Estimates for ideal, clean interfaces

formula; method; remark; work of separation W_sep [J m⁻²]
Pnma LaGaO3(100) on Pnma Sb2S3(100); ML-estimated r²SCAN+rVV10; -; 0.45
P21/c MoO2(100) on Fm-3m Mg2Si(110); ML-estimated r²SCAN+rVV10; this method failed a lab check: work of separation; 1.54
HfSi(001) (Pnma)/Cu2ZnGeSe4(101) (I-42m) stack; ML-estimated r²SCAN+rVV10; this method failed a lab check: work of separation; 1.69
I-42m Cu2CdSnTe4(103) on P3121 Te(10-10); ML-estimated r²SCAN+rVV10; -; 0.3